# Surrogate-model predictions for possibly hypothetical materials

| crystal | symmetry | theory | resistivity times mean free path [×10⁻¹⁶ Ω m²] |
|---|---|---|---|
| LaGe | Immm | ML-r2SCAN | 26.0 |
| Pd2Pt8Te | C2/m | ML-r2SCAN | 13.1 |
| Hf10Ge3SbN4 | P4/mmm | ML-r2SCAN | 18.1 |
| GaCuNi4 | C2/m | ML-r2SCAN | 8.3 |
| Ni3In4Sc4MgY4 | P31m | ML-r2SCAN | 29.5 |
| Ca10Si12Ag12BAu | Cm | ML-r2SCAN | 26.2 |
| ZnRhFe2 | P4/mmm | ML-r2SCAN | 11.5 |
| AgNiSc3GeO4 | I4/mcm | ML-r2SCAN | 40.3 |
| Au2LaBa | P21/m | ML-r2SCAN | 20.3 |
| Sr5Ca2Zn2 | Cmce | ML-r2SCAN | 32.7 |
| Co2Ta4C | Fd-3m | ML-r2SCAN | 29.3 |
| Ni9Th2Ge | P4/mmm | ML-r2SCAN | 30.0 |
| Sn5Co4 | P63/mmc | ML-r2SCAN | 22.8 |
| Pd2Ag2Al6Sr8Ba11 | P3m1 | ML-r2SCAN | 71 |
| Cd2Ti2HfTbGe | P2/c | ML-r2SCAN | 31.8 |
| Hg4Ni | Im-3m | ML-r2SCAN | 27.3 |